Properties predicted by machine learning for real and hypothetical materials (not first-principles results).

With ML-r2SCAN, we obtain for CaAl<sub>3</sub>Cu<sub>2</sub>Te<sub>4</sub>Pt<sub>2</sub> in #1 an E<sub>f</sub> of -0.68 eV per atom.
Calculations on a crystalline Pt<sub>3</sub>Sn gate on a-ZrO<sub>2</sub> with ML-r2SCAN (remark: a learned potential made the glass) yield an unrelaxed work of separation of 1.06 J m⁻².
With ML-r²SCAN+rVV10, we obtain for the PtTe<sub>2</sub>–1L PdSe<sub>2</sub> interface an unrelaxed work of separation W<sub>sep</sub> of 0.31 J m⁻².
Calculations on K<sub>2</sub>Pt(OH)<sub>6</sub> in #147 with ML-r²SCAN+rVV10 yield an E<sub>f</sub> of -1.23 eV per atom.
With ML-r²SCAN+U, we obtain for TlU(SO<sub>4</sub>)<sub>2</sub> in #194 an effective mass of holes of 40 m_e.
Calculations on the As(01-12)–1L Sb<sub>2</sub>Te<sub>3</sub> interface with ML-r²SCAN+rVV10 yield an unrelaxed work of separation W<sub>sep</sub> of 0.35 J m⁻².
Calculations on the β-In<sub>2</sub>O<sub>3</sub>/β-Al<sub>0.75</sub>In<sub>0.25</sub>GaO<sub>3</sub> heterojunction, (001) orientation, at the in-plane lattice constant of β-Al<sub>0.75</sub>In<sub>0.25</sub>ScO<sub>3</sub> with an ML model of a dielectric-dependent hybrid+SOC (remark: this method failed a lab check) yield a conduction-band offset (β-Al<sub>0.75</sub>In<sub>0.25</sub>GaO<sub>3</sub> minus β-In<sub>2</sub>O<sub>3</sub>) of 1.69 eV.
Calculations on Al<sub>5</sub>As<sub>2</sub>PTe<sub>3</sub> in #25 with ML-r2SCAN yield a high-frequency dielectric constant of 7.83.
Calculations on Na4ReN3 in Cc with ML-HSE06 yield an estimated band gap of 2.92 eV.
Calculations on a RePb gate on a-ZrO<sub>2</sub> with ML-r2SCAN (remark: a learned potential made the glass; this method failed a lab check) yield an effective metal work function of 4.21 eV.
Calculations on the (100) MgMn<sub>2</sub>Se<sub>3</sub> surface in #36 with ML-r2SCAN yield an ionization potential of 6.31 eV.
With ML-r2SCAN, we obtain for the (01-12) NaVO<sub>2</sub> surface in #152 a surface energy γ of 0.97 J m⁻².
With ML-HSE06+SOC, we obtain for the AlGaSb (Al content 12.5%)/InAsP (P content 37.5%) heterojunction, (001) orientation, at the in-plane lattice constant of Al<sub>0.25</sub>Ga<sub>0.75</sub>Sb (remark: this method failed a lab check) a conduction-band offset (InAs<sub>0.625</sub>P<sub>0.375</sub> minus Al<sub>0.125</sub>Ga<sub>0.875</sub>Sb) of -0.79 eV.
With ML-r2SCAN, we obtain for a Ti<sub>3</sub>Ag gate on a-Al<sub>2</sub>O<sub>3</sub> (remark: a learned potential made the glass; this method failed a lab check) an effective metal work function of 3.77 eV.
With ML-r2SCAN, we obtain for a film of V<sub>2</sub>B<sub>3</sub> on AlN(000-1) an interfacial energy of 3.09 J m⁻².
Calculations on 2L-HgSe with ML-r²SCAN+rVV10 (remark: this method failed a lab check) yield an interfacial work of separation of 0.361 J m⁻².
With ML-r²SCAN+rVV10 with HSE06 band edges, we obtain for Mn on Mo's site in MoTe2 in R3m (remark: further charges may be stable) a (+/0) charge transition level above the VBM of 0.27 eV.
With ML-r²SCAN+rVV10, we obtain for C<sub>22</sub>H<sub>16</sub>N<sub>2</sub> in #2 (temperature: 300 K) a κ<sub>lat</sub> without phonon-isotope scattering of 2.21 W/(m K).
Calculations on NbWSe<sub>4</sub> in #187 with ML-HSE06 yield an estimated band gap of 0.00 eV.
With ML-r2SCAN, we obtain for Mg<sub>21</sub>H<sub>7</sub>C<sub>14</sub>S<sub>7</sub>N<sub>5</sub> in #72 a high-frequency dielectric constant of 4.20.
With ML-r2SCAN, we obtain for the (121) UV<sub>2</sub>S surface in #86 a WF of 3.47 eV.
With ML-r2SCAN, we obtain for the (10-10) surface of YGa4Co14Ni12Ir3 in P-6m2 a surface energy γ of 2.02 J m⁻².
With ML-r2SCAN, we obtain for a dilute Al solute in Ti in P6/mmm a solution energy referenced to the solute's elemental chemical potential of -0.91 eV.
With ML-r2SCAN, we obtain for the Hf–Ga exchange defect in Ir<sub>2</sub>HfGa in #123 (charge: 0) a formation energy of a close antisite pair of 0.74 eV.
Calculations on La<sub>3</sub>ZnGe<sub>4</sub>F<sub>25</sub> in #198 with ML-HSEsol yield an estimated band gap of 6.56 eV.
With ML-r2SCAN, we obtain for the C–B exchange defect in B<sub>5</sub>C<sub>2</sub> in #14 (charge: 0) a formation energy of a close antisite pair of 2.55 eV.
Calculations on CdCaSi<sub>2</sub>As<sub>4</sub> in #82 with ML-DD-RSH-CAM with spin-orbit coupling yield an estimated band gap of 1.51 eV.
Calculations on MnAlO2 in C2/m with ML-HSE06 yield an E<sub>f</sub> of -2.40 eV per atom.
Calculations on an I4/mcm Ir<sub>3</sub>Si(101) contact on R-3 ZnPtF<sub>6</sub>(01-12) with ML-r²SCAN+rVV10 with HSE06 band edges (remark: this method failed a lab check) yield an electron injection barrier of 1.17 eV.
Calculations on Y<sub>2</sub>HgS<sub>4</sub> in #227 with ML-r²SCAN and r²SCAN+rVV10 yield an ε<sub>s</sub> of 17.8.
With ML-HSE06, we obtain for Na<sub>2</sub>BaTc<sub>4</sub>O<sub>8</sub> in #189 an E<sub>f</sub> of -1.71 eV per atom.
Calculations on MgSc<sub>4</sub>Al<sub>6</sub>O<sub>16</sub> in #13 (temperature: 300) with ML-r2SCAN yield a mean κ<sub>lat</sub> at room temperature with no phonon–isotope scattering (r2SCAN phonon BTE) of 11.0 W/(m K).